Values estimated by a neural network for real and hypothetical materials (not first-principles results)

- Nb2Cu3Be in P4332: ML-r2SCAN formation energy from the elements -0.1 eV/atom
- InSb3S6 in R3m: ML-HSE06+D3 formation energy from the elements -0.3 eV/atom
- SnBiCsBr6 in P312: ML-r2SCAN+rVV10 formation energy from the elements -1.1 eV/atom
- Y3TiInIrRh in P4bm: ML-r2SCAN formation energy from the elements -0.7 eV/atom
- Sc4SiSe3 in P2/c: ML-r2SCAN formation energy from the elements -1.6 eV/atom
- Pt9PdMn2 in P4/mmm: ML-r2SCAN formation energy from the elements -0.4 eV/atom
- MnGe7Br16O16 in C2: ML-r2SCAN formation energy from the elements -1.0 eV/atom
- Ni3Mo2P in Fd-3m: ML-r2SCAN formation energy from the elements -0.3 eV/atom